These calculated values have been blurred a little, so none is exact

When a Sn_Hf-S_O pair in monoclinic HfO2 is calculated with approximate HSE06 (remark: a level of S_O–Sn_Hf may be missing), the (2+/4+) charge transition level above the VBM is 1.03 eV. We ran approximate r2SCAN on H hopping between interstitial positions in ordered ferroelectric Hf0.5Zr0.5O2 (Pc) (q = +1) and found that its ΔE_m for migration in the (0 1 0) plane is 0.77 eV.